Provenance: each value below was estimated by a machine-learned model emulating the named method, and none was calculated or measured. Some random noise has been added.

We consider one H atom in an interstitial position at the interface of Lu (hcp) on Si (110) (remark: an idealized interface), for which the ML-r²SCAN minimum segregation energy (interface minus semiconductor interior, at the most favourable site) is -1.61 eV.
The binding energy of the complex (positive if bound) for neutral pair from neutral constituents for the (Ag$_\text{Zn}$ + Li$_\text{i}$) complex in IGZO (InGaZnO$_4$) (P2/m, #10, ordered alloy), according to ML-HSE06, is 2.6 eV.
For B at an interstitial site at the interface that Si (001) forms with Ni<sub>3</sub>Sb (remark: an idealized interface), the interfacial dopant segregation energy at the ML-r²SCAN level of theory is -3.2 eV.
Note that the ML-HSE06 binding energy (positive if they attract) (between neutral defects) for substitutional platinum adjacent to nitrogen at an interstitial site (Pt<sub>Ge</sub>–N<sub>i</sub>) in α-germanium is 1.1 eV.
Modelling a defect pair of a Zn interstitial defect and a Na interstitial defect (Zn_i–Na_i) in BN (boron nitride) (F-43m, #216) with ML-HSE06, one finds that the binding energy (positive if they attract) (between neutral defects) is 2.4 eV.
In the ML-HSE06 description of interstitial Na added to a dopant-vacancy complex of composition ZnV in Ge (remark: all defects neutral), the interstitial-to-cluster binding energy is 2.14 eV.
For the full dissociation energy (cost of separating the cluster into a vacancy and individual dopants, all neutral) for a vacancy with one Ge and two Sn on neighbouring lattice sites in diamond cubic Si (Fd-3m), the ML-HSE06 value is about 2.2 eV.
Modelling Na in an interstitial position adjacent to N-site As in β-Si3N4 (P63/m) with ML-HSE06, one finds that the binding energy for neutral pair from neutral constituents (energy released on pairing) is about 0.4 eV.
This section concerns a substitutional Be atom at the junction of ZrIr<sub>2</sub> (relaxed from COD 1522490) and Si (001) (remark: an idealized interface), whose best-site segregation energy in ML-r²SCAN is -1.18 eV.
Q: What is the ML-HSE06 pairing energy (energy cost of separating the pair) for neutral defects for a nearest-neighbor H_i–W_Ga pair in CuAu-I ordered In0.5Ga0.5As (P-4m2, ordered arrangement of the alloy atoms)? A: about 1.3 eV.
Method: ML-HSE06; property: binding energy E_b (neutral pair from neutral constituents, positive = bound); structure: a substitutional Mg impurity at the Si site paired with a substitutional Ni impurity at the Si site in 4H-SiC; value: about 0.2 eV.
With exchange and correlation described by ML-HSE06, the pair binding energy (neutral defects, positive means attraction) for the (La_C–Al_i) defect complex in cubic diamond (carbon) is 4.5 eV.
Checked the ML-r²SCAN segregation energy (final minus initial energy as the dopant leaves the semiconductor interior for the best interface site) for the Os/Ge (001) heterointerface hosting one Hf atom in an interstitial position (remark: an idealized interface) and got about -3.9 eV.
Q: What is the ML-HSE06 binding energy (positive if they attract) (between neutral defects) for the La_Si–Mg_Si complex in zinc blende SiGe (an ordered alloy)? A: about 1.4 eV.
Evaluating the binding energy of the complex (energy cost of separating the pair) for neutral pair from neutral constituents for the Fe_{Si}-Hf_{Si} complex in zinc-blende SiGe (F-43m, ordered mixed crystal) with ML-HSE06 gives 0.2 eV.
